These calculated values have been blurred a little, so none is exact

bixbyite In2O3, Ti_In–V_In pair with charge -2
functional: approximate r2SCAN
remark: The lowest form's or the saddle's largest moves, in the smaller cell and then in HSE06, add up to over 0.8 Å, so HSE06's value is less sure
kinetic barrier to long-range diffusion (in all three dimensions): 2.63 eV

bulk 2H-WSe2, P atom at an interstitial site in charge state 0, unpaired electrons: 1
functional: approximate r2SCAN
migration barrier (within the (0 0 1) plane): 1.9 eV

θ-Al2O3, Si(i) in the +4 charge state
functional: approximate HSE06
remark: In r2SCAN a form with the displaced host atom further from the guest, or the host further rearranged, lies up to 0.2 eV below the lowest compact form
migration barrier (along [0 1 0]): 1.46 eV

HfZrO4, Ag_i, q = +1, ordered ferroelectric
functional: approximate r2SCAN
long-range migration barrier (along [1 0 0]): 1.46 eV

ZnTe in F-43m, Sn on interstitial sites, q = 0, zinc-blende
functional: approximate r2SCAN
long-range migration barrier (in all three dimensions): 0.19 eV

Si2N2O, Fe_int carrying total charge +2, orthorhombic, unpaired electrons: 4
functional: approximate r2SCAN
diffusion barrier (along [0 0 1]): 0.72 eV

BAs in F-43m, interstitial Au diffusion, zinc-blende, charge +1
functional: approximate HSE06
long-range migration barrier (in all three dimensions): 0.7 eV

SiC, interstitial Sn atom in charge state 0, 4H
functional: approximate r2SCAN
remark: r2SCAN's barrier changed by +0.55 eV from the smaller supercell to the larger, so it may not be converged in the cell's size
kinetic barrier to long-range diffusion (within the (0 0 1) plane): 2.86 eV

BeO, -1 state of the N_O-V_O pair, wurtzite
functional: approximate HSE06
remark: At the highest saddle the closed shell isn't the lowest electronic state
migration barrier (within the (0 0 1) plane): 5.39 eV

rutile GeO2, interstitial P atoms carrying total charge +5
functional: approximate HSE06
remark: r2SCAN's barrier changed by +0.40 eV from the smaller supercell to the larger, so it may not be converged in the cell's size
migration barrier (along [0 0 1]): 1.77 eV

Sc2O3 in Ia-3, H migration by the interstitial mechanism, bixbyite, charge +1
functional: approximate r2SCAN
migration energy (in all three dimensions): 0.83 eV

AlAs, Be on the Al site paired with a Al vacancy with charge -4, zinc-blende
functional: approximate r2SCAN
remark: The guest and the vacancy have formal charges of one sign, so they may repel, and be kept together only by the definition
migration enthalpy (in all three dimensions): 1.43 eV

TiSi2, H_int, C54
functional: approximate r2SCAN
rate-limiting migration barrier (along [1 1 0]): 0.21 eV

AlN, interstitial P atom in charge state -1, wurtzite
functional: approximate HSE06
long-range migration barrier (in all three dimensions): 1.46 eV

CoSi2 in Fm-3m, Ge migration by the vacancy mechanism, fluorite-type, on Co's site, paired with a vacancy of Co
functional: approximate r2SCAN
remark: In r2SCAN the search met a form with two or more host atoms on other elements' sites, 1.7 eV under the path's top
long-range migration barrier (in all three dimensions): 2.67 eV

Cu2O, +1 state of Co_i, cuprite, unpaired electrons: 2
functional: approximate HSE06
remark: The search reached its limit of time before it had tried every likely hop, so a lower path is likelier than usual
migration barrier (in all three dimensions): 0.18 eV

HfO2 in Pca21, +1 state of the interstitial K atom, polar orthorhombic
functional: approximate r2SCAN
rate-limiting migration barrier (along [1 0 0]): 2.24 eV

CaF2 in Fm-3m, Cr migration by the interstitial mechanism, fluorite-type, charge +3, unpaired electrons: 3
functional: approximate r2SCAN
hopping barrier for long-range diffusion (in all three dimensions): 2.09 eV

hexagonal La2O3, interstitially diffusing Co in the +1 charge state, unpaired electrons: 2
functional: approximate r2SCAN
diffusion barrier (within the (0 0 1) plane): 1.27 eV

HfSiO4 in I41/amd, chlorine migration by the interstitial mechanism, zircon-type, charge +1
functional: approximate HSE06
remark: The lowest form's or the saddle's largest moves, in the smaller cell and then in HSE06, add up to over 0.8 Å, so HSE06's value is less sure
migration barrier (along [0 0 1]): 0.26 eV

rhombohedral LiTaO3, interstitial Zr with charge +4
functional: approximate r2SCAN
remark: The r2SCAN search in the smaller supercell gave a path whose top lies 0.2 eV above this path's highest saddle in that same cell; In r2SCAN the search met a form with two or more host atoms on other elements' sites, 1.7 eV under the path's top
diffusion barrier (in all three dimensions): 4.46 eV

ZrSiO4, diffusing W interstitials carrying total charge +6, zircon-type
functional: approximate r2SCAN
kinetic barrier to long-range diffusion (along [0 0 1]): 1.79 eV